Estimated by a model fitted to DFT

1. α-quartz silica (P3_221, no. 154), lutetium–oxygen defect pair (Lu(Si)–O(i)): ML-predicted DFT-HSE06 binding energy (positive if they attract) (Lu_Si(+1) + O_i(+1) → Lu_Si–O_i(+2)) 1.86 eV
2. h-boron nitride (P6_3/mmc, no. 194), carbon–hafnium defect pair (C(B)–Hf(B)): surrogate DFT-HSE06 binding energy (positive if they attract) (C_B(0) + Hf_B(0) → C_B–Hf_B(0)) 1.26 eV
3. monoclinic zirconium dioxide (P2_1/c, no. 14), silicon–manganese defect pair (Si(Zr)–Mn(i)): ML-estimated DFT-HSE06 binding energy (positive if they attract) (Si_Zr(0) + Mn_i(+1) → Si_Zr–Mn_i(+1)) 1.28 eV
4. baddeleyite-type hafnia, nickel–titanium defect pair (Ni(Hf)–Ti(Hf)): ML-predicted DFT-HSE06 binding energy (positive if they attract) (Ni_Hf(0) + Ti_Hf(0) → Ni_Hf–Ti_Hf(0)) 0.2 eV
5. theta-Al2O3 (C2/m), interstitial C next to interstitial H: ML-estimated DFT-HSE06 binding energy (positive if they attract) (C_i(-2) + H_i(-1) → C_i–H_i(-3)) -0.32 eV
6. Cu2O (Pn-3m), Cl on O's site next to S on O's site: surrogate DFT-HSE06 binding energy (positive if they attract) (Cl_O(-1) + S_O(0) → Cl_O–S_O(-1)) -0.07 eV
7. zinc-blende GaAs (F-43m), Cl on As's site next to interstitial F: estimated DFT-HSE06 binding energy (positive if they attract) (Fermi level at the conduction band's bottom) 0.61 eV
8. diamond cubic silicon (Fd-3m, no. 227), magnesium–zinc defect pair (Mg(Si)–Zn(Si)): estimated DFT-HSE06 binding energy (positive if they attract) (Mg_Si(-1) + Zn_Si(-1) → Mg_Si–Zn_Si(-2)) 1.34 eV
9. 4H-silicon carbide, fluorine–magnesium defect pair (F(C)–Mg(Si)): surrogate DFT-HSE06 binding energy (positive if they attract) (F_C(+3) + Mg_Si(-2) → F_C–Mg_Si(+1)) 4.32 eV
10. ordered Hf0.5Zr0.5O2 (Pc, no. 7), beryllium–sodium defect pair (Be(Zr)–Na(Hf)), ordered alloy structure: ML-estimated DFT-HSE06 binding energy (positive if they attract) (Be_Zr(+1) + Na_Hf(0) → Be_Zr–Na_Hf(+1)) 1.8 eV
11. 2H-WSe2 (P63/mmc), Li on W's site next to N on Se's site: ML-predicted DFT-HSE06 binding energy (positive if they attract) (Li_W(0) + N_Se(0) → Li_W–N_Se(0)) 0.64 eV
12. rhombohedral LaAlO3 (R-3c), P on La's site next to interstitial Li: ML-predicted DFT-HSE06 binding energy (positive if they attract) (P_La(-3) + Li_i(+1) + e⁻ → P_La–Li_i(-3)) 1.55 eV
13. IGZO (P2/m, no. 10), tungsten–nitrogen defect pair (W(Zn)–N(i)), ordered alloy structure: estimated DFT-HSE06 binding energy (positive if they attract) (Fermi level at mid-gap) 1.37 eV
14. ZB indium phosphide, nickel–oxygen defect pair (Ni(i)–O(i)): ML-predicted DFT-HSE06 binding energy (positive if they attract) (Fermi level at the conduction band's bottom) 0.34 eV
15. hexagonal gallium nitride, boron–tellurium defect pair (B(Ga)–Te(N)): ML-estimated DFT-HSE06 binding energy (positive if they attract) (between neutral defects) 1.21 eV
16. bixbyite yttria, titanium–vacancy defect pair (Ti(Y)–V(O)): estimated DFT-HSE06 binding energy (positive if they attract) (Ti_Y(-1) + v_O(-1) → Ti_Y–v_O(-2)) 0.32 eV